Estimated by a model fitted to DFT

RuAl₂(111) with a LiC(101) overlayer | estimated r²SCAN+rVV10 | work of separation 1.1 J m-2
Cmcm Pd3S(001) on P21/c Co2Al9(001) | estimated r²SCAN+rVV10 | work of separation 3.7 J m-2